ML estimates for materials that may not exist.

Task: estimate the ML-r²SCAN+U result for Li8Cu5RuO16 in P21.
Answer: hole effective mass 7 m0